Surrogate-model predictions

1. alpha-quartz SiO2 (P3221), As on Si's site next to Fe on Si's site: surrogate HSE06 hybrid DFT (remark: shallow levels aren't counted) E(+/0) - E_VBM 1.12 eV
2. c-elemental silicon, substitutional Be impurity neighboring a substitutional Ag impurity: ML-estimated HSE06 hybrid DFT (remark: shallow levels aren't counted) E(0/-) - E_VBM 0.27 eV
3. β-trisilicon tetranitride, vacancy on the N sublattice neighboring substitutional Sn on the Si site: surrogate HSE06 hybrid DFT (remark: shallow levels aren't counted) E(-/3-) - E_VBM 4.58 eV
4. wurtzite gallium(III) nitride (P63mc, No. 186), interstitial Cl neighboring substitutional Mn on the Ga site: ML-predicted HSE06 hybrid DFT (remark: shallow levels aren't counted) E(+/0) - E_VBM 1.27 eV
5. monoclinic HfO2 (P21/c), vacancy of O next to interstitial Cu: estimated HSE06 hybrid DFT (remark: shallow levels aren't counted) E(-/2-) - E_VBM 5.39 eV
6. 4H-SiC (P63mc), P on Si's site next to Sb on C's site: ML-estimated HSE06 hybrid DFT (remark: shallow levels aren't counted) E(2+/0) - E_VBM 2.64 eV
7. B4 zinc(II) oxide, vacancy on the O sublattice neighboring substitutional C on the Zn site: surrogate HSE06 hybrid DFT (remark: shallow levels aren't counted) E(+/0) - E_VBM 2.21 eV